Approximate values: calculated results with some random noise added.

For Cuᵢ–C_O in α-Al₂O₃ (R-3c) (remark: a level of C_O–Cu_i may be missing), approximate PBE0 gives the metastable transition level above valence band (+2/+1) as about 2.6 eV.
Our approximate DFT-HSE06 estimate of the metastable transition level below conduction band (+7/+6) for F_O–C_O in baddeleyite-type HfO₂ (remark: C_O–F_O(+7) has rearranged away from the named sites; C_O–F_O(+7) may not be converged) is about 2.87 eV.
Method: approximate r²SCAN (VASP, relaxed, force limit: 0.01); property: segregation energy from the bulk; structure: wide sample 6 of the As-doped a-Ti₀.₅₀(Si,Ge)0.50/Si₀.₅Ge₀.₅ contact stack (dopant on Ge site 24 of the film, coordination shell of 7 Ti); value: -1.4 eV.
With the approximate r²SCAN+rVV10 with HSE06 band edges functional, the valence offset (film less substrate) for the tetragonal BaSe₃ (100)/cubic ZnTe (111)B heterojunction works out to -0.40 eV.
The approximate r²SCAN with HSE06 band edges prediction for the electron barrier of a Cd contact on AlGaAs₂ (001) (remark: this method failed a lab check: a barrier's change between two contacts on one III–V crystal; this method failed a lab check: a barrier's change between two nitrides or other such compounds on Si or Ge) is about 1.14 eV.
The predicted binding energy (positive if they attract) (between neutral defects) for In_Cd–Ag_Cd in zinc blende CdTe, using approximate DFT-HSE06, is 2.0 eV.
Note that the approximate r²SCAN+rVV10 with HSE06 band edges hole barrier for orthorhombic YSi (001)/cubic CoAl₂O₄ (110) (remark: this method failed a lab check: a barrier's change between two metals on one substrate) is about 2.86 eV.
Applied to Pnma SrZrO3(001) on Pbcn Rh2S3(001), approximate r²SCAN+rVV10 with HSE06 band edges gives the conduction offset (film less substrate) as 2.1 eV.
The segregation energy (from the interior of Si0.25Ge0.75) for the Ge/Si₀.₂₅Ge₀.₇₅(001) heterojunction with an interfacial Ge or Si atom replaced by Tl (1.59·10¹⁴ at./cm²) (remark: the alloy is an ordered stand-in), according to approximate DFT-HSE06, is -0.1 eV.
Approximate r²SCAN (Ansatz, unrelaxed) segregation energy from the bulk for Se substituting for Si on the film side of the interface between Si and amorphous Ti₀.₅₀Si₀.₅₀ (sample 18, site 4, coordinated by 2 Ti and 3 Si): -1.53 eV.
The value we adopt for the approximate DFT-r2SCAN segregation energy (from the interior of Si) of zinc substituted for germanium or silicon at the interface of Si₀.₇₅Ge₀.₂₅ grown on Si(110) (1.19·10¹⁴ at./cm²) (remark: the alloy is an ordered stand-in) is -0.2 eV.
For a CoSi contact on Si (110), with interfacial Hf (remark: this method failed its lab check), the approximate r²SCAN with HSE06 band edges electron barrier is 0.9 eV.
Checked the approximate DFT-HSE06 segregation energy (from the interior of Ge) for Tl in place of Ge at the interface of GaAs on Ge(110) (1.46×10¹⁴ per cm²) and got -0.08 eV.
At the approximate r²SCAN (Ansatz, unrelaxed, k points: 2) level, the segregation energy from the bulk for the P dopant occupying Si site 1 in layer 2 of an amorphous Ni₀.₅₀(Si,Ge)0.50 contact to Si₀.₅Ge₀.₅ (3 Ge and 1 Si nearest neighbors, sample 4) is -0.95 eV.
Entry for monolayer HfS2 on TaS2 (remark: this method failed a lab check: a barrier's change between two contacts, against spectra): approximate r²SCAN+rVV10 with HSE06 band edges hole barrier = 0.8 eV.
Density functional theory with approximate DFT-HSE06 puts the migration barrier (within the (0 0 1) plane) for interstitial Be diffusion in MoS₂ (P6₃/mmc, bulk 2H, charge state +2) at 1.12 eV.
Applied to Be in place of Ga or In at the interface of In0.5Ga0.5As on InP(001) (1.43×10¹⁴ per cm²), approximate DFT-HSE06 gives the segregation energy (from the interior of In0.5Ga0.5As) as 0.05 eV.
